compound	method	remark	electron barrier height [eV]
single-layer phosphorene supported on Fe(110)	ML-r²SCAN+rVV10 with HSE06 band edges	this method failed a lab check	0.60